Predictions of a model fitted to DFT for real and hypothetical materials (not calculations).

- (P₂O)(TeO₂F₂)₂(1̄11) surface (P1): ML-r2SCAN+rVV10 surface energy σ 0.30 J/m^2
- Mg₁₆HfSn₇Ge₈As₃₂(100) surface (I4̄): ML-r2SCAN surface energy σ 0.76 J/m^2
- RbSbMo2O8 (P-3m1), (01-12) surface: ML-r2SCAN surface energy σ 0.16 J/m^2
- Ca₆Y₂B₄S₁₅(001) surface (Pm): ML-r2SCAN surface energy σ 0.56 J/m^2
- Er₃BeCrS₇(101̄0) surface (P6₃): ML-r2SCAN surface energy σ 0.82 J/m^2
- Ga3NiCl5O56F15 (P21/c), (102) surface: ML-r2SCAN+rVV10 surface energy σ 0.22 J/m^2
- Be₆ZnHgTe₈(110) surface (Cmmm): ML-r2SCAN+rVV10 surface energy σ 0.41 J/m^2
- SrAu₆HgIn₆O₁₄(123̄2) surface (R3̄): ML-r2SCAN surface energy σ 0.75 J/m^2
- Cu₆Cl₅Br(100) surface (Cm): ML-r2SCAN+rVV10 surface energy σ 0.24 J/m^2
- BaMg2Pt2 (I4/mmm), (103) surface: ML-r2SCAN surface energy σ 0.82 J/m^2
- TiNb3Zn (I4mm), (112) surface: ML-r2SCAN surface energy σ 2.09 J/m^2
- HgZn₄Te₅(310) surface (Cmc2₁): ML-r2SCAN surface energy σ 0.25 J/m^2
- ZnInSmO₄(001) surface (P1): ML-r2SCAN surface energy σ 1.10 J/m^2
- HgZn₃S₄(310) surface (P4̄3m): ML-r2SCAN+rVV10 surface energy σ 0.72 J/m^2
- LaHf₂Cu₂SnMo₂(010) surface (Cmmm): ML-r2SCAN+rVV10 surface energy σ 1.07 J/m^2
- CaCuPd4 (P-6m2), (11-20) surface: ML-PBEsol surface energy σ 1.53 J/m^2
- AlNbO₄(010) surface (P2/c): ML-r2SCAN surface energy σ 1.00 J/m^2
- Pd₂PtAu(001) surface (Amm2): ML-r2SCAN surface energy σ 1.50 J/m^2
- CaS₂O₇(302̄) surface (P2₁/c): ML-r2SCAN surface energy σ 0.32 J/m^2
- PbCu₂HgTeS₃(301) surface (Cm): ML-r2SCAN surface energy σ 0.29 J/m^2
- CaPd₄O₆(130) surface (Cmcm): ML-r2SCAN surface energy σ 1.21 J/m^2
- La₂Pd₃BiTl₂In₂(310) surface (Pm): ML-r2SCAN surface energy σ 0.81 J/m^2
- Ru₂TeS₃(112̄3) surface (R3): ML-r2SCAN+rVV10 surface energy σ 1.47 J/m^2
- Na₂CdZnBr₄(103) surface (I4̄2m): ML-r2SCAN surface energy σ 0.10 J/m^2